Surrogate-model predictions

1. 4H-SiC, substitutional Au on the Si site adjacent to substitutional vanadium on the Si site: estimated hybrid DFT (HSE06) (remark: shallow levels aren't counted) (0/+1) charge transition level above the VBM 0.36 eV
2. Si-I, nearest-neighbour pair of the Na_i defect and Te on the Si sublattice: surrogate HSE06 (remark: shallow levels aren't counted) transition level for +3/+2 relative to the VBM 0.23 eV
3. bixbyite Y2O3, O atom at an interstitial site beside I at an O site: ML-estimated HSE06 (remark: shallow levels aren't counted) thermodynamic charge transition level (+1/-1) from the valence band 2.05 eV
4. β-Si3N4, As replacing a N atom next to Sn in place of one Si atom: ML-predicted HSE06 (remark: shallow levels aren't counted) +1/0 level, VBM-referenced 1.26 eV
5. wurtzite ZnO, 1NN complex of P substituting for O with a vacant Zn site: ML-predicted HSE06 (remark: shallow levels aren't counted) +1/-1 level, VBM-referenced 1.83 eV
6. o-HfO2 [Pca21], Ca at a site normally held by Hf immediately neighbouring In at a site normally held by Hf: ML-estimated HSE06 (remark: shallow levels aren't counted) -1/-3 charge-state transition energy above the VBM 1.5 eV
7. rock-salt MgO, nearest-neighbour pair of the C-on-O substitution and substitutional Cl on the O site: ML-estimated HSE06 (remark: shallow levels aren't counted) transition level above valence band (+5/+4) 1.24 eV
8. h-BN, complex of substitutional gallium on the nitrogen sublattice and oxygen replacing a nitrogen atom: ML-estimated HSE06 (remark: shallow levels aren't counted) position of the +1/0 level above the VBM 2.65 eV
9. beta-Ga2O3, yttrium on the gallium site next to an extra, interstitial nickel atom: ML-estimated HSE06 (remark: shallow levels aren't counted) ε(+2/+1) − E_V 2.48 eV
10. Hf0.5Zr0.5O2 in hafnia's polar orthorhombic form, with Hf and Zr in alternate (001) planes, vacancy left by a missing Hf atom next to O at an interstitial site: ML-predicted HSE06 (remark: shallow levels aren't counted) thermodynamic charge transition level (-2/-4) from the valence band 2.26 eV
11. anatase TiO2 [I41/amd], Fe on the Ti sublattice with C occupying one O site as its nearest neighbour: estimated HSE06 (remark: shallow levels aren't counted) +6/+5 ionization level above the VBM 0.95 eV
12. germanium, nearest-neighbour configuration of Li at an interstitial site and Bi substituting for Ge: ML-estimated HSE06 (remark: shallow levels aren't counted) transition level above valence band (+2/0) 0.58 eV
13. α-quartz SiO2 [P3221], 1NN complex of the Cd_Si substitutional defect with a vacancy on the O sublattice: ML-predicted HSE06 (remark: shallow levels aren't counted) +2/+1 level relative to the VBM 0.21 eV
14. litharge-type SnO, La_Sn-Y_Sn pair: estimated HSE06 (remark: shallow levels aren't counted) thermodynamic charge transition level (+2/0) from the valence band 0.16 eV
15. cuprite Cu2O, substitutional Zr on the Cu site with one N atom in place of a host O atom as its nearest neighbour: surrogate HSE06 (remark: shallow levels aren't counted) transition level above valence band (+1/0) 0.13 eV
16. theta-Al2O3, Mn-on-Al substitution and substitutional Zn on the Al site on neighbouring sites: ML-HSE06 (remark: shallow levels aren't counted) transition level above valence band (0/-1) 2.35 eV
17. zinc-blende SiGe, Al_Si-Pt_Si complex, an ordered alloy: ML-predicted HSE06 (remark: shallow levels aren't counted) transition level above valence band (+1/0) 0.19 eV
18. α-quartz GeO2 [P3121], Y_Ge-Zn_Ge pair: surrogate HSE06 (remark: shallow levels aren't counted) transition level above valence band (+1/0) 1.45 eV
19. monoclinic ZrO2, interstitial C atom next to an interstitial vanadium atom: ML-estimated HSE06 (remark: shallow levels aren't counted) transition level above valence band (+6/+3) 2.3 eV
20. rhombohedral LaAlO3 [R-3c], substitutional Li on the La site next to As occupying one Al site: ML-predicted HSE06 (remark: shallow levels aren't counted) +1/0 level, VBM-referenced 0.43 eV
21. zinc-blende GaAs, one Li atom in an interstitial position next to the N_i defect: estimated HSE06 (remark: shallow levels aren't counted) E(+1/0) − E_VBM 0.19 eV
22. rutile SnO2 [P42/mnm], interstitial Fe and a single N interstitial on neighbouring sites: surrogate HSE06 (remark: shallow levels aren't counted) energy of the +3/+2 transition above the valence band top 1.06 eV
23. bixbyite In2O3, Fe on In's site next to interstitial Na: ML-estimated HSE06 (remark: shallow levels aren't counted) ε(+2/+1) above the valence band maximum 0.19 eV
24. hafnon, HfSiO4, In atom occupying a Hf site paired with a V_Si vacancy: ML-HSE06 (remark: shallow levels aren't counted) (-2/-5) level measured from the valence band maximum 3.43 eV
25. C [Fd-3m], interstitial K next to interstitial Ni: estimated HSE06 (remark: shallow levels aren't counted) position of the +1/0 level above the VBM 3.19 eV
26. zinc-blende InP, Mg_In-Cl_i complex: ML-estimated HSE06 (remark: shallow levels aren't counted) transition level above valence band (0/-2) 1.24 eV
27. wurtzite GaN, vacancy of Ga next to interstitial Be: ML-predicted HSE06 (remark: shallow levels aren't counted) thermodynamic +2/+1 level above the valence band 0.02 eV
28. zinc-blende CdTe, substitutional N on the Te site as a nearest neighbour of the C_i defect: ML-estimated HSE06 (remark: shallow levels aren't counted) location of ε(+1/-1) above the valence band edge 1.06 eV